{"formula": "Al4Ti2C5", "sg": "R-3m, #166", "xc": "ML-r²SCAN, from the Fermi surface", "⟨ħω_p⟩ [eV]": 2.57}
{"formula": "Sn3GaIn8Hf12", "sg": "P4, #75", "xc": "ML-r2SCAN", "plasma frequency [eV]": 3.27}